# Surrogate-model predictions for materials that may not exist (not simulated directly)

Ti(0001) deposited on ZnF2(110) / ML-r2SCAN+rVV10 (remark: this method failed a lab check) / work of separation: 2.42 J/m²
SrMnO2 in Cmcm / ML-HSE06, on the structure from r2SCAN+U / electronic permittivity: 3.84
In0.1875Ga0.8125As0.375P0.625/In0.125Al0.25Ga0.625P heterojunction, pseudomorphic on GaAs(001) / ML-HSE06 + SOC (remark: this method failed a lab check) / electron barrier from the first layer into the second: -0.08 eV
Lu4Co3Na8 in I-43m / ML-r2SCAN+U (remark: without LO-TO splitting) / highest zone-center phonon frequency: 269 cm⁻¹